Estimates, from a fitted model

Each compound, then its ML-estimated Debye temperature [kelvin]
Sc4IrLaGe2, 295
Rh0.54Fe2.46Si (space group Fm-3m), 422
Na2Zn2H8Ir, 300
Ru4Pt3LaO12, 426
Tl0.97Cs0.03I, 107
MoC, 756
LaCu0.291O0.679Sb2 (space group P4/nmm), 235
LuRuO2, 331
Si4Pd2O, 352
CeZn0.8Sb1.75As0.25 (space group P4/nmm), 234
Mn2SnP2, 369
NaAgS2 (space group R3m), 213
YNi1.3Cu0.7, 281
RhBiLu, 191
CrGe0.3Sb0.7Ni3, 328
Gd2V2C3, 417